Machine-learning estimates, not calculations

1. rhombohedral Ga₂O₃(01-12)/trigonal CaSb₂O₆(10-12): ML-predicted r2SCAN+rVV10 interface separation energy 1.62 J m-2
2. cubic Ir(110)/cubic BaSnO₃(110): ML-predicted r2SCAN+rVV10 (remark: this method failed a lab check: work of separation) interface separation energy 2.28 J m-2
3. cubic Ir(110)/monoclinic PbTi₃O₇(101): ML-predicted r2SCAN+rVV10 (remark: this method failed a lab check: work of separation) interface separation energy 1.28 J m-2
4. tetragonal MoSi₂(001)/tetragonal SrGa₄(112): ML-predicted r2SCAN+rVV10 interface separation energy 2.09 J m-2
5. Al₃Sc(111) bonded to CaCO₃(10−14): ML-predicted r2SCAN+rVV10 (remark: this method failed a lab check: a work of adhesion's change between two substrates) work of interfacial separation per unit area 0.71 J m-2
6. tetragonal ZrAl₃(001)/tetragonal CoGa₃(100): ML-predicted r2SCAN+rVV10 interface separation energy 2.78 J m-2
7. Pt(111) on Y2SiO5(001) (X2 oxyorthosilicate structure): ML-predicted r2SCAN+rVV10 (remark: this method failed a lab check: a work of adhesion's change between two substrates) work of interfacial separation per unit area 1.19 J m-2
8. trigonal Sc₂C(0001)/CsCl-type TbZn(100): ML-predicted r2SCAN+rVV10 interface separation energy 2.32 J m-2
9. monoclinic ScNbO₄(110)/orthorhombic Cs₂S₃(010): ML-predicted r2SCAN+rVV10 interface separation energy 0.4 J m-2
10. CsCl-type HoHg(110)/hexagonal Nb₃Te₄(10-10): ML-predicted r2SCAN+rVV10 interface separation energy 1.79 J m-2
11. antifluorite Rh₂P(110)/cubic Co₂MnSi(110): ML-predicted r2SCAN+rVV10 interface separation energy 4.14 J m-2
12. P21/m TiS3(10-1) on F-43m BAs(110): ML-predicted r2SCAN+rVV10 interface separation energy 0.9 J m-2